Estimates, from a fitted model

# ML-estimated melting point [K]; ML-estimated formation enthalpy [eV/atom]; ML-estimated average atomic volume [Å³]; ML-estimated thermal conductivity [W/(m K)]
BaIr₂O₅ 1600 -1.5 13.99 4.62
Ag₆Ca₅O₁₅Sb₂Zr 1500 -2.0 14.10 1.38
CaP₂ 1400 -0.9 20.9 2.90
Cl₆K₄Pb 830 -1.9 30.4 0.69
Tm2Te3 1800 -1.5 32.7 1.53
HfSn3 1200 -0.32 23.2 26.0
Br₃Cl₆LaMoTl₂ 680 -1.5 29.6 0.475
AlGaMnO₄ (I4̄2m) 1900 -2.7 10.54 5.9
In2FeTe4 (Fd-3m) 1000 -0.33 32.1 1.41
AlInMnTe₄ 1100 -0.51 32.5 1.58
Na3TbFe3Br12 730 -1.4 28.4 0.68
Al2Si2O7 1800 -3.3 10.62 9.7
CuF₈Li₂Pd 760 -2.1 11.02 2.10
CdZn 590 -0.02 18.45 96
Cs3BiBr6 (Fm-3m) 890 -1.5 43.1 0.311
Ge₃HfO₁₁Zn₃ 1700 -2.2 12.13 2.86
K₀.₁Cs₀.₉Cl 880 -2.3 36.4 0.65
Dy₀.₉₆Nd₀.₀₄ 1600 -0.05 31.4 8.1
Ru2Rh 2200 0.02 13.57 91
Fe3F7 1300 -2.5 12.23 3.84
Ta₅Te₄ 1900 -0.35 22.7 3.69
Cl₄Cu₆N₂ 760 -0.21 17.32 0.98
Tl10Rh3I18Br 620 -0.54 37.2 0.305
AgCrS₆Sb₂ (P2/c) 960 -0.40 21.6 0.91
CoTa₆ 2200 -0.07 17.13 19.0
Br₃Sc 1000 -2.0 30.5 1.70
Co₂Te₃ 1100 -0.20 20.6 6.2
RuSc₈ 1500 -0.24 22.9 7.8
Br₇Fe₃ 750 -0.78 26.6 1.94
AsO₄Rh 1300 -1.2 11.08 12.2
PbS₃Tl₄ 830 -0.38 27.5 0.59
BaCo2 1100 0.14 20.5 8.3